# A fitted model's guesses for real and hypothetical materials

When Al2Ga3Ge5Pt5 (#8) is calculated with ML-DFT (r2SCAN), the σ_abs/V for a small spherical nanoparticle in water at λ = 400–700 nm is 14.0 μm²/μm³.
When Ti11Ir3W8F7 (P4/nmm) is calculated with ML-DFT (r2SCAN), the cohesive energy Ec is 6.47 eV atom⁻¹.